compound  method  remark  E_c − E_F at the interface [eV]
VIr3 on α-Ga2O3(0001)  ML-r²SCAN with HSE06 band edges  this method failed a lab check  0.89
NiSb on Si(001), with segregated Be  ML-r²SCAN with HSE06 band edges  this method failed a lab check  0.58
Pt₂Te₃ contact to α-Ga₂O₃(0001)  ML-r²SCAN with HSE06 band edges  this method failed a lab check  2.41
ScAg₄ contact to GaN(0001)  ML-r²SCAN with HSE06 band edges  this method failed a lab check  0.94